Neural-network predictions for possibly hypothetical materials:

At the ML-r2SCAN with HSE06 band edges level, the point defect C_P in monoclinic AsCdPSi [Cc, no. 9] (growth conditions giving the lowest defect formation energy) (remark: further charges may be stable) shows a midgap formation energy of 1.92 eV.
At the ML-r2SCAN+rVV10 with HSE06 band edges level, P42/mnm RuO2(100) on R-3c Cr2O3(0001) (remark: this method failed a lab check) shows a Schottky barrier height for electrons of 2.74 eV.
According to ML-r2SCAN+rVV10 with HSE06 band edges, a CaMoO4(001)/hexagonal MoTe2(0001) heterostructure, fit 2 has a valence band step from MoTe2 to CaMoO4 of -3.30 eV.
At the ML-HSE06 level, a (0001) slab of rhombohedral FeI12Sc7 [R-3, no. 148] (from the bulk band edges) shows an ionization potential (IP) of 4.28 eV.
At the ML-r2SCAN+rVV10 level, a (121) slab of orthorhombic GeMgRu [Pnma, no. 62] shows a specific surface energy of 1.60 J m⁻².
At the ML-r2SCAN level, orthorhombic Ba3Ge4Se [Pnma, no. 62] shows a predicted energy gap of 1.15 eV.
At the ML-HSE06 + SOC level, the InSb0.9375P0.0625–GaSb heterointerface on a (001) GaAs substrate (remark: this method failed a lab check) shows a conduction band step from InP0.0625Sb0.9375 to GaSb of 0.57 eV.
At the ML-r2SCAN level, monoclinic ErNbO6Sr2 [P21/c, no. 14] (remark: without LO-TO splitting) shows a highest phonon wavenumber at q = 0 (without LO–TO splitting) of 794 1/cm.
According to ML-r2SCAN, without spin-orbit coupling, over all directions, Fe2P3O10Cl [Pmn21] has an electron effective mass m* of 26.1 mₑ.
At the ML-HSE06 level, monoclinic Hf2K2MgTe6 [C2/m, no. 12] shows a predicted energy gap of 1.29 eV.
According to an ML model of the study of adsorption in HSE06 (starting from r2SCAN+rVV10's structures), a (110) slab of orthorhombic Ga2MgNi [Cmcm, no. 63] has an adsorption energy E_ads of CO calculated with the HSE06 hybrid functional of -1.06 eV.
According to ML-r2SCAN+rVV10 with HSE06 band edges, Mo(110) on a Zn2PN3(100) substrate (remark: this method failed a lab check) has a Schottky barrier height for electrons of 1.88 eV.
At the ML-r2SCAN level, the point defect V_Re^0 in hexagonal N6Re5 [P63/mcm, no. 193] (Re-rich conditions) shows a formation energy of 1.63 eV.
At the ML-HSE06 level, a (010) slab of orthorhombic BeMgTe3Zn [Pmc21, no. 26] (from the bulk band edges) shows an ionization potential (IP) of 5.77 eV.
According to ML-r2SCAN+rVV10, orthorhombic CuNiPdPt [Pmma, no. 51] has a bulk modulus B of 213 GPa.
According to ML-r2SCAN, Pt and Ag on each other's sites in Pt5AgAs [P4/mmm] (charge: 0) has a total energy change on exchanging the positions of two nearby atoms of 0.30 eV.